# A fitted model's guesses for real and hypothetical materials (not calculations)

| Compound | Space group | Case | Theory | Ionization energy [eV] |
|---|---|---|---|---|
| Be2Sr4Sb2O3 | P-3m1 | (0001) surface | ML-r2SCAN+rVV10 | 4.13 |
| scandium(III) nitride (ScN) | Fm-3m | (100) surface | ML-DFT (r2SCAN) | 3.69 |